Estimates, from a fitted model

For each compound: ML-estimated Young's modulus [GPa]; ML-estimated point of fusion [K]; ML-estimated volume per atom [Å³]; ML-estimated Debye temperature [kelvins]
orthorhombic Ru2MoB4 [Immm] = 422, 2156, 9.5, 658
Y4Ge3 = 108, 1892, 24, 313
HfC0.9409Ge0.0291 = 429, 3957, 12.9, 556
CaDy2Al2O7 = 266, 2066, 10.9, 605
PbS2O7 = 47.6, 807, 13.2, 271
Na3Hf4NbP4C4 = 165, 1979, 15.9, 368
GdFe2Cu20 = 135, 1194, 12.7, 323
Tm2Te3 = 58, 1809, 33, 190
Ag2Se0.86S0.14 = 33.3, 1058, 20, 148
Ca2BaRuO5 = 133, 1925, 13.9, 395
monoclinic CaHf(SbO4)2 [C2/c] = 176, 1883, 12.4, 445
Nd2MgC2 = 104, 1665, 19.1, 310
TiC0.294Ir0.686 = 295, 2283, 13.7, 372
Sm2Hf2O7 = 235, 2625, 13.5, 459
Cs0.78Li0.22Ru4O8 = 132, 1497, 12.3, 370
Ni3Mg = 156, 1413, 12.4, 396